{"formula": "FeMgMn3O8", "sg": "C2/m, #12", "xc": "ML-r2SCAN+U", "valence-band density-of-states effective mass [mₑ]": 2.80}
{"formula": "Ga4Bi2Se9", "sg": "P1, #1", "xc": "ML-r2SCAN", "valence-band density-of-states effective mass [mₑ]": 2.89}
{"formula": "Y2CaTiO6", "sg": "P1", "xc": "ML-r2SCAN", "valence-band density-of-states effective mass [mₑ]": 8.5}
{"formula": "Y3TmH6O10", "sg": "P1, #1", "xc": "ML-r2SCAN", "valence-band density-of-states effective mass [mₑ]": 5.0}
{"formula": "Rb2RaPuICl7", "sg": "P-1, #2", "xc": "ML-r2SCAN+rVV10", "valence-band density-of-states effective mass [mₑ]": 4.4}
{"formula": "Yb(BrO3)3", "sg": "C2/m", "xc": "ML-r2SCAN+rVV10", "valence-band density-of-states effective mass [mₑ]": 7.8}
{"formula": "Cs2Rb3TlCl6", "sg": "C2/m, #12", "xc": "ML-r2SCAN+rVV10", "valence-band density-of-states effective mass [mₑ]": 9.1}
{"formula": "ordered Cs0.25Rb1.75PtI3Cl", "sg": "Immm, #71", "xc": "ML-r2SCAN+rVV10", "valence-band density-of-states effective mass [mₑ]": 5.8}
{"formula": "Ac3InS6", "sg": "Cmc21, #36", "xc": "ML-r2SCAN+rVV10", "valence-band density-of-states effective mass [mₑ]": 2.77}
{"formula": "NaMg4P3", "sg": "P1, #1", "xc": "ML-r2SCAN+rVV10", "valence-band density-of-states effective mass [mₑ]": 2.35}
{"formula": "C17H16BrNO", "sg": "P21", "xc": "ML-r2SCAN", "valence-band density-of-states effective mass [mₑ]": 9.4}
{"formula": "Ba3NaSbO6", "sg": "R-3c, #167", "xc": "ML-r2SCAN", "valence-band density-of-states effective mass [mₑ]": 8.4}
{"formula": "Sr9Mg9AlMo9O41", "sg": "P-1, #2", "xc": "ML-r2SCAN+U", "valence-band density-of-states effective mass [mₑ]": 5.2}
{"formula": "Bi2CoScO6", "sg": "Cm", "xc": "ML-r2SCAN+U", "valence-band density-of-states effective mass [mₑ]": 3.81}
{"formula": "Sr4Sb4O11", "sg": "Cm, #8", "xc": "ML-r2SCAN", "valence-band density-of-states effective mass [mₑ]": 1.41}
{"formula": "K3MoO5", "sg": "P63mc", "xc": "ML-r2SCAN+U", "valence-band density-of-states effective mass [mₑ]": 14.2}
{"formula": "Ba2Cu2As2Ru2O13", "sg": "C2/c", "xc": "ML-r2SCAN", "valence-band density-of-states effective mass [mₑ]": 7.2}
{"formula": "LiMgB3S6", "sg": "Cc, #9", "xc": "ML-r2SCAN", "valence-band density-of-states effective mass [mₑ]": 4.8}
{"formula": "Li3Fe2SbO6", "sg": "C2/m, #12", "xc": "ML-r2SCAN+U", "valence-band density-of-states effective mass [mₑ]": 17.6}
{"formula": "Pb2Fe3(HPO4)2(PO4)2", "sg": "P21/c, #14", "xc": "ML-r2SCAN+U", "valence-band density-of-states effective mass [mₑ]": 18.0}
{"formula": "LiInS4O14", "sg": "P21/c, #14", "xc": "ML-r2SCAN", "valence-band density-of-states effective mass [mₑ]": 13.8}
{"formula": "MnSn5Se6", "sg": "C2/m, #12", "xc": "ML-r2SCAN+rVV10", "valence-band density-of-states effective mass [mₑ]": 0.354}
{"formula": "BaZnTiO4", "sg": "P63", "xc": "ML-r2SCAN", "valence-band density-of-states effective mass [mₑ]": 12.0}
{"formula": "C2H16B9N", "sg": "P21, #4", "xc": "ML-r2SCAN+rVV10", "valence-band density-of-states effective mass [mₑ]": 8.4}